Please note that all values here are machine-learned estimates of the indicated method's results, not actual calculations or measurements. Some random noise has been added.

[ML-predicted r2SCAN+rVV10] The relaxed film-substrate work of separation for an interface holding Mg impurities at 2.8e14 cm⁻² between Al3Sc(111) and rock salt-type TaN(001) (remark: this method has passed no lab check, and failed one on pairs that react) is about 1.17 J/m2.
The entry for the Al interstitial and the Fe_i defect on neighbouring sites in BAs (F-43m) (remark: all defects neutral) records the ML-predicted HSE06 defect-defect binding energy as about 1.4 eV.
We consider polar orthorhombic HfO2 containing the Hf vacancy and Co substituting for Hf as nearest neighbours, for which the ML-predicted HSE06 neutral-pair binding energy is -0.3 eV.
In the case of an extra Ti atom between lattice sites and a single S atom replacing N on neighbouring sites in AlN, the neutral complex binding energy from ML-predicted HSE06 is 0.24 eV.
The capture energy (drop in energy on adding one neutral interstitial to the neutral cluster) for the Nb interstitial attached to a vacant site bordered by four Zn in substitutional positions in Si, according to ML-predicted HSE06, is 2.42 eV.
Going by ML-predicted HSE06, the defect-pair binding energy for the Mo_La substitutional defect and one Mo atom in place of a host Al atom side by side in rhombohedral LaAlO3 (remark: all defects neutral) should be 0.45 eV.
The ML-predicted r2SCAN result for the interface segregation energy (referenced to the dopant inside the semiconductor, negative if the best interface site attracts it) of As at a site normally held by Si in the interfacial region of Ga/Si(111) (remark: an idealized interface) is -0.9 eV.
Modelling a single Zr interstitial at the plane of contact between Mg and Si(001) (remark: an idealized interface) with ML-predicted r2SCAN, one finds that the segregation energy (minimum dopant energy over interface sites minus its energy within the semiconductor) is about -1.53 eV.
The ML-predicted r2SCAN value of the minimum segregation energy (interface minus semiconductor interior, at the most favourable site) for Li at an interstitial site located at the SiGe(001)/CaGe boundary (remark: an idealized interface) is -0.6 eV.
For a system consisting of one F atom in place of a host O atom immediately neighbouring an extra Ag atom between lattice sites in CeO2, the ML-predicted HSE06 binding energy (separated minus paired, all defects neutral) is 0.2 eV.
Method: ML-predicted HSE06; property: defect binding energy (pair and separate parts all uncharged, positive means bound); structure: a single Cl atom replacing O in the first coordination shell of Nb occupying one Si site in HfSiO4 (I41/amd); value: about 1.3 eV.
In the ML-predicted HSE06 description of interstitial Hf and Ge on the Si sublattice on neighbouring sites in Si, the pair binding energy (energy of the isolated neutral defects minus that of the neutral pair) is about 0.47 eV.
The entry for Br substituting for O adjacent to Ba on the Sc sublattice in bixbyite Sc2O3 records the ML-predicted HSE06 pair binding strength (energy by which the neutral pair lies below its separate neutral constituents) as about 4.31 eV.
Estimated segregation energy per dopant atom for the Pd2Ge/Si(111) interface with the Fe interstitial (remark: an idealized interface) (ML-predicted r2SCAN): about -1.27 eV.
In the ML-predicted HSE06 description of a complex of O at a site normally held by P and the As_P substitutional defect at nearest-neighbour separation in zinc-blende GaP, the neutral binding energy (referenced to the two isolated neutral defects, positive if pairing is favoured) is about 0.5 eV.
Property: relaxed work of separation; system: an overlayer of Au(001) on α-MoB-type WB(112) with C at an areal density of 13.0 nm^-2 at the buried interface (remark: this method has passed no lab check, and failed one on pairs that react); ML-predicted r2SCAN+rVV10 value: 1.60 J/m2.
The ML-predicted HSE06 prediction for the neutral-state binding energy of the centre in zinc-blende AlAs resulting from the capture of one Ta atom in an interstitial position by a vacant Al site is about 5.1 eV.
Within ML-predicted r2SCAN, the segregation energy per dopant atom for substitutional Be at the interface of VGe2 on Ge(110) (remark: an idealized interface) comes to -0.9 eV.
